Estimates for ideal, clean interfaces

ML-r2SCAN+rVV10 predicts that BaSe(100)/CaO2(001) has a work of separation of 0.6 J/m².